Learned estimates of DFT results for real and hypothetical materials (not simulated directly).

ML-HSE06+SOC predicts that Al<sub>0.9375</sub>In<sub>0.0625</sub>As/Al<sub>0.1875</sub>Ga<sub>0.8125</sub>As<sub>0.25</sub>P<sub>0.75</sub> on In<sub>0.5</sub>Al<sub>0.5</sub>P(001) has a predicted band gap of the second layer of 1.66 eV.
ML-HSE06+SOC gives In0.1875Al0.8125As/GaAs0.875P0.125 on GaSb(001) a predicted band gap of the second layer of 0.297 eV.
ML-HSE06+SOC gives Ga<sub>0.1875</sub>In<sub>0.8125</sub>As/CdS on GaAs(001) a predicted band gap of the second layer of 2.01 eV.
ML-HSE06+SOC predicts that ZnSe/In<sub>0.1875</sub>Al<sub>0.8125</sub>As<sub>0.4375</sub>P<sub>0.5625</sub> on GaAs(110) has a predicted band gap of the second layer of 2.05 eV.
ML-HSE06+SOC gives Ge/In0.375Al0.625As on GaAs(110) a predicted band gap of the second layer of 1.52 eV.
ML-HSE06+SOC gives In0.1875Al0.6875Ga0.125N/InN on GaN(10−10) a predicted band gap of the second layer of 0.79 eV.
ML-HSE06+SOC predicts that Zn0.375Cd0.625S/In0.0625Al0.875Ga0.0625As on Ge(110) has a predicted band gap of the second layer of 1.87 eV.
ML-HSE06+SOC gives In<sub>0.5625</sub>Al<sub>0.0625</sub>Ga<sub>0.375</sub>As/GaAs on In<sub>0.375</sub>Al<sub>0.625</sub>As(001) a predicted band gap of the second layer of 0.83 eV.
ML-HSE06+SOC predicts that Ga<sub>0.5625</sub>In<sub>0.4375</sub>P/In<sub>0.75</sub>Al<sub>0.25</sub>As<sub>0.5</sub>P<sub>0.5</sub> on InP(001) has a predicted band gap of the second layer of 1.36 eV.
ML-HSE06+SOC predicts that Ga<sub>0.5</sub>In<sub>0.5</sub>As/Al<sub>0.5</sub>In<sub>0.5</sub>Sb on InAs(110) has a predicted band gap of the second layer of 0.85 eV.
ML-HSE06+SOC gives InAs0.125P0.875/In0.25Ga0.75As on In0.875Al0.125As(001) a predicted band gap of the second layer of 0.351 eV.
ML-HSE06+SOC gives Al<sub>0.4375</sub>In<sub>0.5625</sub>P/GaP<sub>0.1875</sub>As<sub>0.8125</sub> on GaAs(110) a predicted band gap of the second layer of 1.45 eV.